Estimates from a network trained on simulations for possibly hypothetical materials (not calculations)

Task: estimate the ML-r²SCAN+rVV10 result for tetragonal Tl2SiAg4Te8Pb (I-42m, tetragonal).
Answer: bulk modulus B0 39.2 GPa

Q: What does ML-HSE06 give for Te substituting for As (TeAs) in triclinic Li3As4O12 (P-1, triclinic) (remark: further charges may be stable)?
A: The (+/0) CTL above the VBM is 2.44 eV.

Q: What does ML-r²SCAN+rVV10 with HSE06 band edges give for the rhombohedral Sb2Te3(0001)/benitoite-type BaTiSi3O9(11-20) heterojunction?
A: The VBO (Sb2Te3 relative to BaTiSi3O9) is 3.77 eV.

Q: What does ML-r2SCAN give for tetragonal Pd15AgSn4 (P4/mmm, tetragonal)?
A: The intraband plasma frequency is 2.96 eV.

Task: estimate the ML-r²SCAN+rVV10 result for the LiV2Se4 bilayer (remark: this method failed a lab check).
Answer: work of adhesion (Wad) 0.369 J/m²

Q: What does ML-r²SCAN and r²SCAN+rVV10 give for trigonal Sn3SO2 (P3_112, trigonal)?
A: The high-frequency dielectric constant is 7.63.

Q: What does ML-r²SCAN with HSE06's shift give for amorphous Ag5Sb95 (remark: a learned potential made the glass; this method failed a lab check)?
A: The estimated E_Tauc is 0.32 eV.

Task: estimate the ML-r²SCAN+rVV10 result for the 1T-TaS2–1L BiOI interface.
Answer: unrelaxed W_sep 0.25 J/m²

Q: What does ML-r2SCAN give for the (081) face of orthorhombic RuNi2Pd3 (Cmmm, orthorhombic)?
A: The workfunction is 4.89 eV.

Task: estimate the ML-r2SCAN result for the Ca3Sc/a-Al2O3 interface (remark: a learned potential made the glass).
Answer: rigid work of separation 3.17 J/m²

Task: estimate the ML-HSE06 result for rhombohedral SmBN2 (R-3c, rhombohedral).
Answer: high-frequency dielectric constant 5.47

Q: What does ML-HSE06 + spin-orbit coupling give for the junction between AlPSb (Sb fraction 0.25) and HgZnSe (Hg fraction 0.625) on a (110) GaAs substrate (remark: this method failed a lab check)?
A: The VBO (AlP0.75Sb0.25 relative to Hg0.625Zn0.375Se) is -0.07 eV.

Task: estimate the ML-r²SCAN+rVV10 with HSE06 band edges result for Ni substituting for Zr (NiZr) in monoclinic Ag2ZrTe3 (C2/m, monoclinic) (remark: further charges may be stable).
Answer: (0/-) CTL above the VBM 0.14 eV

Task: estimate the ML-r²SCAN with hybrid band edges result for amorphous GeO2 on 4H-SiC (remark: a learned potential made the glass; this method failed a lab check).
Answer: conduction-edge offset (GeO2 minus 4H-SiC) 0.08 eV

Task: estimate the ML model of a learned potential result for amorphous 51.3MgO·44SiO2·4.7Y2O3.
Answer: volumetric mass density 2.98 g cm⁻³

Task: estimate the ML-r2SCAN result for K2NiF4-type Eu2TiO4.
Answer: estimated band gap 0.00 eV

Q: What does ML-r2SCAN give for tetragonal BaMgRh3 (I4mm, tetragonal)?
A: The E_form is -0.17 eV per atom.

Task: estimate the ML-r2SCAN result for Te3SO12 (P21) (at 300 K).
Answer: κL (isotopically pure) 5.5 W/mK

Task: estimate the ML-r2SCAN result for RaTeO4 (P21/m).
Answer: valence-band hole effective mass 2.86 m0

Q: What does ML-r²SCAN+U give for the (501) face of monoclinic Mn6Ge3SbO15 (C2, monoclinic) (from the bulk band edges)?
A: The VBM depth below vacuum is 5.67 eV.

Q: What does ML-DD-RSH-CAM give for antisite Re on the Tl sublattice (ReTl) in trigonal Tl2ReO5 (P3, trigonal) (remark: further charges may be stable)?
A: The (0/-) CTL above the VBM is 3.45 eV.

Q: What does ML-r2SCAN give for trigonal BSnO3 (P-31m, trigonal)?
A: The shear modulus μ is 42.6 GPa.

Task: estimate the ML-r²SCAN+rVV10 result for monoclinic MnW7S15Br (Cm, monoclinic).
Answer: bulk modulus B0 50.3 GPa

Q: What does ML-HSE06 give for amorphous Ga10Ge17As26S47 (remark: a learned potential made the glass)?
A: The estimated energy gap excluding band tails is 2.24 eV.